Estimated by a model fitted to DFT

When the tin dioxide (100)/Ba2ZrO4 (001) interface is calculated with surrogate r2SCAN+rVV10, the work of separation per unit area is 0.73 J/m².

We ran surrogate r2SCAN+rVV10 on the monoclinic molybdenum dioxide (010)/hexagonal lanthanum (0001) interface and found that its work of separation per unit area is 2.92 J/m².

When antimony (0001)/zinc fluoride (100) is calculated with surrogate r2SCAN+rVV10 (remark: this method has passed no lab check, and failed one on pairs that react), the interface separation energy is 0.27 J/m².

We ran surrogate r2SCAN+rVV10 on the LuPd (100)/nickel monoboride (010) interface and found that its work of separation per unit area is 3.75 J/m².

When cerium (111)/yttrium orthoaluminate (100) is calculated with surrogate r2SCAN+rVV10 (remark: this method failed a lab check: a work of adhesion's change between two substrates), the interface separation energy is 1.87 J/m².

When the Cu6Sn5 (001)/Pt3Ge (211) interface is calculated with surrogate r2SCAN+rVV10, the work of separation per unit area is 2.71 J/m².

We ran surrogate r2SCAN+rVV10 on strontium (111)/dinickel silicide (100) (remark: this method has passed no lab check, and failed one on pairs that react) and found that its interface separation energy is 2.5 J/m².

We ran surrogate r2SCAN+rVV10 on platinum (111)/tantalum disilicide (0001) (remark: this method has passed no lab check, and failed one on pairs that react) and found that its interface separation energy is 4.52 J/m².

When P63/m Nb3S4(10-10) on R-3 Mo3Te4(10-11) is calculated with surrogate r2SCAN+rVV10, the work of separation per unit area is 1.2 J/m².

We ran surrogate r2SCAN+rVV10 on the Ti3AlN (111)/SrHg (111) interface and found that its work of separation per unit area is 2.18 J/m².

When the rhodium (100)/Mo3Al2C (100) interface is calculated with surrogate r2SCAN+rVV10, the work of separation per unit area is 4.99 J/m².

When the Ir4Si5 (100)/δ-NbN (100) interface is calculated with surrogate r2SCAN+rVV10, the work of separation per unit area is 2.2 J/m².

When the Y3TaO7 (010)/cubic zirconia (110) interface is calculated with surrogate r2SCAN+rVV10, the work of separation per unit area is 1.3 J/m².

When the AlB2-type yttrium disilicide (11-20)/CuAu (110) interface is calculated with surrogate r2SCAN+rVV10, the work of separation per unit area is 2.23 J/m².

When the Ti2AlN (0001)/Co2FeAl (111) interface is calculated with surrogate r2SCAN+rVV10, the work of separation per unit area is 4.91 J/m².

We ran surrogate r2SCAN+rVV10 on the LiZn (100)/RbSmO2 (0001) interface (remark: this method failed a lab check: work of separation) and found that its work of separation per unit area is 0.33 J/m².

We ran surrogate r2SCAN+rVV10 on Fm-3m Th(100) on I4/m Ta4N5(100) and found that its work of separation per unit area is 3.29 J/m².

When the lithium (111)/Ru7B3 (0001) interface is calculated with surrogate r2SCAN+rVV10, the work of separation per unit area is 3.3 J/m².

When iridium (111)/lithium tantalate (11−20) is calculated with surrogate r2SCAN+rVV10 (remark: this method failed a lab check: a work of adhesion's change between two substrates), the interface separation energy is 1.37 J/m².

We ran surrogate r2SCAN+rVV10 on the Ta4N5 (100)/platinum manganese (110) interface and found that its work of separation per unit area is 2.78 J/m².

When the terbium arsenide (100)/Cu2SnTe3 (010) interface is calculated with surrogate r2SCAN+rVV10, the work of separation per unit area is 0.57 J/m².

When the LaPb3 (111)/iron (111) interface is calculated with surrogate r2SCAN+rVV10, the work of separation per unit area is 2.27 J/m².

When the dinickel boride (110)/terbium (10-11) interface is calculated with surrogate r2SCAN+rVV10, the work of separation per unit area is 4.15 J/m².

When osmium (0001)/magnesium oxide (110) is calculated with surrogate r2SCAN+rVV10 (remark: this method failed a lab check: a work of adhesion's change between two substrates), the interface separation energy is 2.36 J/m².